At the ML-r2SCAN+rVV10 level, a (1 0 2)-oriented silver gallium sulfide surface (P2/m, no. 10) shows a valence band maximum below the vacuum level of 5.9 eV.
According to ML-r²SCAN, a (1 1 0)-oriented germanium dioxide surface (P42/mnm, no. 136) has a valence band maximum below the vacuum level of 8.1 eV.